Values estimated by a neural network.

1. a-Si₀.₄₈P₀.₄₂Ta₀.₁O₂.₂₆: ML-r2SCAN+rVV10 (remark: a learned potential made the glass) density 2.9 g/cm³
2. amorphous Hf84Ta16 oxide: ML-r2SCAN+rVV10 (remark: a learned potential made the glass) density 9.3 g/cm³
3. amorphous Hf92Sb8 oxide: ML-r2SCAN+rVV10 (remark: a learned potential made the glass) density 9.2 g/cm³
4. amorphous Ga59Ca23Co18 oxynitride with 51% N: ML-r2SCAN+rVV10 (remark: a learned potential made the glass) density 4.7 g/cm³
5. amorphous Si88Ca12 oxynitride with 29% N: ML-r2SCAN+rVV10 (remark: a learned potential made the glass) density 2.6 g/cm³
6. a-B₀.₄₈Y₀.₃₂Al₀.₂O₁.₅: ML-r2SCAN+rVV10 (remark: a learned potential made the glass) density 3.6 g/cm³
7. a-Ti₀.₅₃Nb₀.₂₅Si₀.₂₂O₂.₁₂₅: ML-r2SCAN+rVV10 (remark: a learned potential made the glass) density 3.7 g/cm³
8. amorphous B₃₀Fe₂₁Ni₄₉ alloy: ML-r²SCAN (remark: a learned potential made the glass) density 7.8 g/cm³
9. amorphous Fe₆₇Hf₁₁W₂₂ alloy: ML-r²SCAN (remark: a learned potential made the glass) density 11.8 g/cm³
10. a-B₇₃Fe₁₂W₁₅: ML-r²SCAN (remark: a learned potential made the glass) density 8.6 g/cm³
11. amorphous Co₅₆Fe₉P₂₅Zr₁₀ alloy: ML-r²SCAN (remark: a learned potential made the glass) density 7.5 g/cm³
12. amorphous B73Ta22P5: ML-r²SCAN (remark: a learned potential made the glass) density 9.0 g/cm³
13. a-Zr₀.₇₃Y₀.₂Nb₀.₀₇O₁.₉₃₅: ML-r2SCAN+rVV10 (remark: a learned potential made the glass) density 5.4 g/cm³
14. a-Ag₄Se₉₆: ML-r2SCAN+rVV10 (remark: a learned potential made the glass) density 4.5 g/cm³
15. a-Hf₀.₆₁Al₀.₂₄Si₀.₁₅OxNy (N/(N+O) = 0.35): ML-r2SCAN+rVV10 (remark: a learned potential made the glass) density 7.6 g/cm³
16. a-S₁₁Sb₁₇Se₇₂: ML-r2SCAN+rVV10 (remark: a learned potential made the glass) density 4.5 g/cm³